amorphous Sb40Te23S37 | ML-r²SCAN+rVV10 (remark: a learned potential made the glass) | Young's modulus 20.1 GPa
Co44Fe20Zr11B25 glass | ML-r2SCAN meta-GGA (remark: a learned potential made the glass; the modulus is about 15% above a fully relaxed glass's) | Young's modulus 176 GPa
amorphous In88Ag12 oxide | ML-r²SCAN+rVV10 (remark: a learned potential made the glass) | Young's modulus 101 GPa
amorphous (TiO2)0.754(Nb2O5)0.093(SiO2)0.153 | ML-r²SCAN+rVV10 (remark: a learned potential made the glass) | Young's modulus 101 GPa
amorphous Al47Ti42Hf11 oxide | ML-r²SCAN+rVV10 (remark: a learned potential made the glass) | Young's modulus 144 GPa
amorphous (Bi2O3)0.55(SiO2)0.45 | ML-r²SCAN+rVV10 (remark: a learned potential made the glass) | Young's modulus 51.3 GPa
Hf0.77Al0.18Sr0.05O1.86 glass | ML-r²SCAN+rVV10 (remark: a learned potential made the glass) | Young's modulus 145 GPa
amorphous Nb14Sb39S47 | ML-r²SCAN+rVV10 (remark: a learned potential made the glass) | Young's modulus 28.7 GPa